Estimates, from a fitted model

Columns: ML-estimated direct gap [electron volts]; ML-estimated ΔH_f [eV/atom]; ML-estimated average volume per atom [Å³/atom]; ML-estimated bandgap [eV]; ML-estimated thermal conductivity [W/(cm K)]
ErCo2O4 | 2.41, -2.3, 11.0, 1.76, 0.051
CsLi7Ge2O8 | 6.17, -2.2, 11.6, 5.78, 0.0221
ScAgS2 | 2.65, -1.4, 19.9, 2.07, 0.0137
I2O7 | 3.20, -0.14, 14.4, 3.11, 0.056
Cs2SiGe9As8 | 1.29, -0.19, 27, 1.08, 0.0141
TeBr4 (tellurium tetrabromide) | 2.56, -0.39, 35, 2.41, 0.0054
Ti3Zn3H6N8 | 2.95, -0.61, 10.1, 2.38, 0.0338
Ta2BiI13 | 1.34, -0.45, 40, 1.35, 0.0051
Al0.86Ga0.14N | 5.67, -1.5, 10.6, 5.50, 0.239
YSeBr (Pnma, No. 62) | 3.26, -2.2, 30, 3.05, 0.0236
Sr3Ga2O6 | 4.09, -2.8, 14.0, 3.80, 0.0346
Na2SnS3 | 3.18, -1.0, 25, 2.73, 0.0154
Ag3InO3 | 1.51, -0.75, 14.8, 1.74, 0.0155
RbTmZnO3 | 4.84, -2.7, 15.3, 4.36, 0.0237
Li2ZnIn3Se3I7 | 2.56, -0.8, 34, 2.47, 0.0058
Ge0.4Sn0.6S | 1.38, -0.47, 23, 1.32, 0.0093